ML estimates for possibly hypothetical materials (not first-principles results).

Task: estimate the ML-r²SCAN+rVV10 result for CsLi2PuCdI5Br8 (space group P-1).
Answer: average electron effective mass 14.8 mₑ

Task: estimate the ML-r²SCAN+rVV10 result for Sc2ZrS5 (space group Cmcm).
Answer: average electron effective mass 1.03 mₑ

Task: estimate the ML-r²SCAN+rVV10 result for ordered CdSe0.75S0.25 (space group Pmn21).
Answer: average electron effective mass 0.121 mₑ

Q: What does ML-r²SCAN+rVV10 give for Tl2ThBr6 (space group P63/mcm)?
A: The average electron effective mass is 6.1 mₑ.

Q: What does ML-r²SCAN+rVV10 give for BaZrSe3 (barium zirconium selenide) (space group Cc)?
A: The average electron effective mass is 0.40 mₑ.

Task: estimate the ML-r²SCAN+U+rVV10 result for Fe5(SO3)6Cl2 (space group P1).
Answer: average electron effective mass 25.3 mₑ

Task: estimate the ML-r²SCAN+rVV10 result for LiBC2O4F2·2H2O (space group P21/c).
Answer: average electron effective mass 8.9 mₑ

Q: What does ML-r²SCAN+rVV10 give for GeTaF7 (space group P21)?
A: The average electron effective mass is 8.8 mₑ.

Task: estimate the ML-r²SCAN result for Sr6SmFe3Ag4Se4O10 (space group Pnma).
Answer: average electron effective mass 17.0 mₑ

Q: What does ML-r²SCAN+rVV10 give for Ba2TbBSe5 (space group Cmc21)?
A: The average electron effective mass is 0.50 mₑ.

Q: What does ML-r²SCAN give for ZnInF5 (space group C2/c)?
A: The average electron effective mass is 0.48 mₑ.

Q: What does ML-r²SCAN give for InCa4O7 (space group P42/m)?
A: The average electron effective mass is 3.1 mₑ.

Q: What does ML-r²SCAN+U give for Tl3CrBr6 (space group P21/c)?
A: The average electron effective mass is 2.40 mₑ.

Q: What does ML-r²SCAN give for BaRa2O6 (space group P-1)?
A: The average electron effective mass is 0.79 mₑ.

Task: estimate the ML-r²SCAN result for BaCaYBiO6 (space group P-1).
Answer: average electron effective mass 0.71 mₑ

Q: What does ML-r²SCAN give for Ni19FeO20 (space group C2/m)?
A: The average electron effective mass is 1.42 mₑ.